README: all listed values are machine-learned estimates of what the stated method would give and should not be cited as calculations or measurements. Some random noise has been added.

Going by ML-r2SCAN+rVV10, the interfacial work of separation (both surfaces relaxed, impurity retained by the one that binds it more strongly) for a layer of W(110) on a substrate of YF3(001) with P at 0.42 monolayer coverage sandwiched between them (remark: this method failed a lab check: a work of adhesion's change between two substrates) should be about 0.40 J m⁻².
ML-r2SCAN meta-GGA puts the work of separation for the Re(0001)/TiC(110) interface with 1/4 ML of B (remark: not checked against measurements) at 4.5 J m⁻².
ML-r2SCAN+rVV10 puts the relaxed separation work (lower of the values for leaving the impurity on the film or on the substrate) for Ta(110) deposited over 1.3e15 Mn atoms per square centimetre on Ti-terminated Ti2AlN(0001) (remark: this method has passed no lab check, and failed one on pairs that react) at 5.5 J m⁻².
The entry for CuZn(110) deposited over 2.1 atoms/nm² of C on Mg-terminated KMgF3(001) (remark: not checked against measurements) records the ML-r2SCAN meta-GGA relaxed adhesion energy (work per area to split the interface, minimized over which surface keeps the impurity) as 0.5 J m⁻².
The entry for a layer of Pd(001) on a substrate of NbN(001) with N at a coverage of 0.15 ML sandwiched between them (remark: this method has passed no lab check, and failed one on pairs that react) records the ML-r2SCAN+rVV10 relaxed separation work as 2.6 J m⁻².
The work of adhesion (energy per area to part the interface into relaxed surfaces, leaving the impurity where the energy is lower) for an overlayer of Sn(100) on ZrSiO4(100) with 5.1e14 O atoms per square centimetre at the buried interface (remark: not checked against measurements), according to ML-r2SCAN meta-GGA, is 1.3 J m⁻².
The ML-r2SCAN+rVV10 value of the impurity-modified work of separation for the TiN(001)/TiSi-terminated Ti5Si3(0001) stack with Cl at a coverage of 2/3 ML between the layers (remark: this method has passed no lab check, and failed one on pairs that react) is about 1.71 J m⁻².
This section concerns the Sn(100)-on-HfN(001) interface carrying an amount of Si equivalent to 0.25 ML (remark: not checked against measurements), whose relaxed work of separation in ML-r2SCAN meta-GGA is 0.7 J m⁻².
For In(101) bonded to LiNbO3(11-20) with 1/4 ML of F in between (remark: this method failed a lab check: a work of adhesion's change between two substrates), the relaxed work of separation expected from ML-r2SCAN+rVV10 is 1.12 J m⁻².
Based on ML-r2SCAN meta-GGA, the work of separation for the Bi(0001)/MoSi2(110) stack with 0.43 ML of Cr between the layers (remark: not checked against measurements) is estimated at 1.3 J m⁻².
We consider the Sn(100)-on-TiN(001) interface carrying Cl impurities at 3.4e14 cm⁻² (remark: not checked against measurements), for which the ML-r2SCAN meta-GGA interfacial work of separation (both surfaces relaxed, impurity retained by the one that binds it more strongly) is 0.2 J m⁻².
When Pt(001) on Li-terminated LiAlO2(101) with 0.25 ML of Mn trapped beneath the film (remark: not checked against measurements) is treated with ML-r2SCAN meta-GGA, the film-substrate work of separation (including relaxation, with the impurity remaining on the surface where it is more stable) is 1.6 J m⁻².
Checked the ML-r2SCAN+rVV10 work of separation after relaxation for the Cd(0001)/LiTaO3(11-20) stack with 1.1e15 Cr atoms per square centimetre between the layers (remark: this method failed a lab check: a work of adhesion's change between two substrates) and got about 1.2 J m⁻².
With the ML-r2SCAN+rVV10 functional, the relaxed interfacial work of separation for Au(001)/VB(111) with P at a coverage of 0.33 ML between film and substrate (remark: this method has passed no lab check, and failed one on pairs that react) works out to 1.59 J m⁻².
Checked the ML-r2SCAN meta-GGA work of adhesion (energy per area to part the interface into relaxed surfaces, leaving the impurity where the energy is lower) for β-gallia-structured Al2O3(100) coated with Ir(001), with H at 12.3 atoms per nm² at the boundary (remark: not checked against measurements) and got 0.2 J m⁻².
For an interface holding 11.4 atoms of H per square nanometre between La(111) and Al-terminated Ti3AlC2(0001) (remark: this method has passed no lab check, and failed one on pairs that react), the relaxed adhesion energy (work per area to split the interface, minimized over which surface keeps the impurity) at the ML-r2SCAN+rVV10 level of theory is 1.93 J m⁻².
Note on a layer of Ag(001) on a substrate of Sc2O3(110) with F impurities at 1.1e15 cm⁻² sandwiched between them (remark: not checked against measurements): work of adhesion (energy per area to part the interface into relaxed surfaces, leaving the impurity where the energy is lower) with ML-r2SCAN meta-GGA is about 1.30 J m⁻².
